Estimates from a network trained on simulations for materials that may not exist (not first-principles results).

ML-r2SCAN run on AgCd2InS4 (P-1) finished: α_V/3 at 300 K = 4.6 ppm/°C
ML-r2SCAN+rVV10, quasi-harmonic to first order run on MgGeN2 (Pna21) finished: α_V/3 at 300 K (r2SCAN) = 4.1 ppm/°C
ML-r2SCAN, quasi-harmonic to first order run on Be2 Fe1 Hf2 In1 Ir7 (Imm2, No. 44) finished: α_V/3 at 300 K (r2SCAN) = 7.2 ppm/°C
ML-r2SCAN, quasi-harmonic to first order run on Ag2 Ca1 Ge1 O4 (Pnma, No. 62) finished: α_V/3 at 300 K (r2SCAN) = 10.2 ppm/°C